Near room temperature, the ML-estimated band-gap energy of Pd$_{2}$Tl$_{5}$CdCl$_{11}$ is 1.6 eV.

Near room temperature, the ML-estimated Poisson's ratio of K$_{5}$Ba$_{3}$Sb$_{3}$Se$_{4}$O$_{18}$ is 0.29.

Near room temperature, the ML-estimated band-gap energy of SnCuYSe$_{3}$ is 1.3 eV.

Near room temperature, the ML-estimated enthalpy of formation from the elements of FeNb$_{3}$Gd$_{3}$LaO$_{15}$ is -3.25 eV/atom.

Near room temperature, the ML-estimated average volume per atom of InNa$_{4}$Cs$_{2}$H$_{12}$N$_{7}$ is 12.67 Å³.

Near room temperature, the ML-estimated bulk modulus B of CaNiGe3 (I4mm) is 80 GPa.

Near room temperature, the ML-estimated bulk modulus B of Pd$_{4}$Rh is 190 GPa.

Near room temperature, the ML-estimated enthalpy of formation from the elements of Eu$_{2}$Se$_{4}$Si is -1.60 eV/atom.

Near room temperature, the ML-estimated band-gap energy of HoFe0.58Cr0.42O3 is 1.4 eV.

Near room temperature, the ML-estimated band-gap energy of ZnNaBO$_{3}$ is 2.6 eV.

Near room temperature, the ML-estimated band-gap energy of Ba$_{0.47}$Zn$_{0.03}$NbO$_{3}$ is 3.1 eV.

Near room temperature, the ML-estimated highest phonon frequency of ordered Li$_{0.75}$Cs$_{0.25}$TaN$_{2}$ is 109 meV.

Near room temperature, the ML-estimated band-gap energy of Cr$_{5}$SmK$_{2}$Te$_{2}$S$_{8}$ is 1.5 eV.

Near room temperature, the ML-estimated band-gap energy of BiCuSe$_{2}$ [#122] is 0.9 eV.

Near room temperature, the ML-estimated thermal conductivity of NbTm$_{3}$O$_{7}$ is 0.0071 W/(cm K).

Near room temperature, the ML-estimated band-gap energy of As$_{2}$Bi$_{5}$Cl$_{3}$Se$_{9}$ is 1.2 eV.